Machine-learning estimates, not calculations

sphalerite SeZn, substitutional Ga on the Zn site adjacent to interstitial Na
functional: surrogate HSE06
binding energy E_b for Ga_Zn^-1 + Na_i^+1 ⇌ (Ga_Zn-Na_i)^0 (positive = bound): 0.62 eV

4H-CSi (P63mc, hexagonal), substitutional K on the C site adjacent to substitutional K on the C site
functional: surrogate HSE06
binding energy E_b for K_C^+1 + K_C^+1 ⇌ (K_C-K_C)^+2 (positive = bound): 2.79 eV

cassiterite (O2Sn), substitutional Ba on the Sn site adjacent to substitutional Na on the Sn site
functional: ML-HSE06
remark: shallow levels aren't counted
ε(-4/-5) − E_v: 2.79 eV

yttrium aluminum oxide (Y3Al5O12) (Ia-3d, cubic), In diffusing interstitially, garnet, 3+ charge state
functional: ML-r2SCAN
migration barrier: 1.05 eV

hafnium zirconium oxide (HfZrO4) (Pc, monoclinic), substitutional La on the Zr site adjacent to a Zr vacancy, alloy with ordered site occupancy
functional: estimated HSE06
remark: shallow levels aren't counted
ε(+1/0) − E_v: 0.74 eV

bixbyite O3Sc2, substitutional Br on the O site adjacent to interstitial N
functional: ML-predicted HSE06
binding energy E_b for Br_O^+1 + N_i^+3 ⇌ (Br_O-N_i)^+4 (positive = bound): -0.27 eV

TaN (P-6m2), K migration by the vacancy mechanism, WC-type, on N's site, paired with a vacancy of N
functional: estimated r2SCAN
migration barrier: 4.57 eV

monoclinic HfO2 (P21/c), Al on Hf's site next to B on Hf's site
functional: ML-predicted HSE06
remark: shallow levels aren't counted
ε(+2/+1) − E_v: 0.54 eV

cuprite Cu2O, substitutional N on the O site adjacent to an O vacancy
functional: ML-predicted HSE06
binding energy E_b for N_O^0 + V_O^0 ⇌ (N_O-V_O)^0 (positive = bound): 0.08 eV

ZrO2 (P42/nmc), Mo migration by the interstitial mechanism, tetragonal, charge +2
functional: ML-HSE06
migration barrier: 1.88 eV

low quartz (O2Si), substitutional C on the Si site adjacent to interstitial Li
functional: surrogate HSE06
binding energy E_b for C_Si^0 + Li_i^-1 + e⁻ ⇌ (C_Si-Li_i)^-2 (positive = bound): 2.4 eV

θ-Al2O3 (C2/m), Ta on Al's site next to interstitial Co
functional: surrogate HSE06
binding energy E_b for Ta_Al^+2 + Co_i^+2 ⇌ (Ta_Al-Co_i)^+4 (positive = bound): -1.78 eV

c-In2O3, substitutional Be on the In site adjacent to substitutional Ca on the In site
functional: ML-predicted HSE06
binding energy E_b for Be_In^+1 + Ca_In^0 ⇌ (Be_In-Ca_In)^+1 (positive = bound): 1.24 eV

sinoite (N2OSi2), substitutional Hf on the Si site adjacent to substitutional Sr on the Si site
functional: ML-HSE06
binding energy E_b for neutral defects (positive = bound): 0.92 eV

zinc-blende GeSi, substitutional K on the Si site adjacent to substitutional N on the Ge site, alloy with ordered site occupancy
functional: surrogate HSE06
remark: shallow levels aren't counted
ε(+1/0) − E_v: 0.06 eV

CuAu-I ordered InGaAs2 (P-4m2), Zr on In's site next to a vacancy of Ga, an ordered alloy
functional: estimated HSE06
binding energy E_b for Zr_In^+1 + V_Ga^-1 ⇌ (Zr_In-V_Ga)^0 (positive = bound): 0.43 eV

lanthanum oxide (La2O3) (P-3m1, trigonal), vanadium diffusing interstitially, hexagonal, 1+ charge state
functional: ML-estimated HSE06
migration barrier: 1.22 eV

Pt (Fm-3m, cubic), V_Pt-mediated Ge_Pt diffusion, fcc
functional: surrogate r2SCAN
migration barrier: 0.96 eV

zinc-blende ZnS (F-43m), Ag on Zn's site next to interstitial Mn
functional: ML-estimated HSE06
remark: shallow levels aren't counted
ε(+1/0) − E_v: 1.49 eV

zinc-blende InP, substitutional As on the In site adjacent to substitutional O on the P site
functional: ML-HSE06
remark: shallow levels aren't counted
ε(+1/0) − E_v: 1.19 eV

wurtzite OZn (P63mc, hexagonal), substitutional C on the O site adjacent to a Zn vacancy
functional: surrogate HSE06
binding energy E_b for Fermi energy at the valence band edge (positive = bound): 6.03 eV

zircon-type HfO4Si, substitutional F on the O site adjacent to substitutional Sn on the Hf site
functional: surrogate HSE06
binding energy E_b for F_O^+1 + Sn_Hf^0 ⇌ (F_O-Sn_Hf)^+1 (positive = bound): 0.14 eV

2H-AlN, substitutional As on the N site adjacent to substitutional B on the Al site
functional: ML-predicted HSE06
binding energy E_b for As_N^0 + B_Al^0 ⇌ (As_N-B_Al)^0 (positive = bound): 1.19 eV

BeO (P63mc), Pd migration by the interstitial mechanism, wurtzite, charge +2
functional: ML-predicted r2SCAN
migration barrier: 1.52 eV